Task: estimate the ML-r2SCAN+rVV10 result for CsRbGeBr4 (I4mm).
Answer: electron effective mass 0.253 m₀

Task: estimate the ML-r2SCAN result for CsNaTiO3 (C2/c).
Answer: electron effective mass 2.73 m₀